ML-r2SCAN+U predicts that monoclinic Ba₃CrTi₂O₉ in C2/c (remark: without LO-TO splitting) has a highest zone-center phonon frequency of 760 cm⁻¹.
ML-r2SCAN+rVV10 gives orthorhombic Cs₃Hg₄PS₈ in Pnma (remark: without LO-TO splitting) a highest zone-center phonon frequency of 550 cm⁻¹.
ML-DFT (r2SCAN) predicts that tetragonal La₂Tb₄As₁₂O₃₉ in I4₁/a (remark: without LO-TO splitting) has a highest zone-center phonon frequency of 937 cm⁻¹.
ML-r2SCAN+rVV10 gives tetragonal Mg₄SnSe₅ in I-4 (remark: without LO-TO splitting) a highest zone-center phonon frequency of 288 cm⁻¹.
ML-r2SCAN+rVV10 gives monoclinic Li₂CoSnS₄ in Pc (remark: without LO-TO splitting) a highest zone-center phonon frequency of 394 cm⁻¹.
ML-r2SCAN+rVV10 predicts that orthorhombic Mg₇AlHgSbTe₉ in Pmm2 (remark: without LO-TO splitting) has a highest zone-center phonon frequency of 321 cm⁻¹.
ML-r2SCAN+U gives monoclinic Zn₃Fe₈TaSe₁₆ in Pm (remark: without LO-TO splitting) a highest zone-center phonon frequency of 284 cm⁻¹.
ML-r2SCANh predicts that triclinic AlSn₂BiB₆O₁₅ in P-1 (remark: without LO-TO splitting) has a highest zone-center phonon frequency of 1516 cm⁻¹.
ML-DFT (r2SCAN) predicts that LiGe3P3 in Pmc21 (remark: without LO-TO splitting) has a highest zone-center phonon frequency of 408 cm⁻¹.
ML-DFT (r2SCAN) predicts that triclinic Li₆CuB₄O₁₀ in P-1 (remark: without LO-TO splitting) has a highest zone-center phonon frequency of 1468 cm⁻¹.
ML-DFT (r2SCAN) predicts that orthorhombic BiTl₃Se₆ in Cmmm (remark: without LO-TO splitting) has a highest zone-center phonon frequency of 193 cm⁻¹.
ML-DFT (r2SCAN) predicts that rhombohedral Ta₂Zn₇Ge₇O₂₆ in R32 (remark: without LO-TO splitting) has a highest zone-center phonon frequency of 878 cm⁻¹.
ML-DFT (r2SCAN) gives triclinic Cd₂UO₂(AsO₄)₂ in P-1 (remark: without LO-TO splitting) a highest zone-center phonon frequency of 940 cm⁻¹.
ML-DFT (r2SCAN) predicts that CaLiNb2O4 in P-3m1 (remark: without LO-TO splitting) has a highest zone-center phonon frequency of 662 cm⁻¹.
ML-DFT (r2SCAN) gives SrAuO2 in C2/m (remark: without LO-TO splitting) a highest zone-center phonon frequency of 592 cm⁻¹.
ML-r2SCAN+rVV10 gives rhombohedral Sr₆Li₆Ca₃As₁₁ in R3m (remark: without LO-TO splitting) a highest zone-center phonon frequency of 384 cm⁻¹.